Surrogate-model predictions

## 4H-SiC (space group P63mc), Be occupying one Si site as a nearest neighbour of one N atom in an interstitial position
estimated HSE06 results
remark: shallow levels aren't counted
(+2/+1) level measured from the valence band maximum: 0.13 eV

## monoclinic HfO2, interstitial Cu atom in the first coordination shell of As substituting for O
ML-estimated HSE06 results
remark: shallow levels aren't counted
+5/+4 thermodynamic level (from VBM): 1.49 eV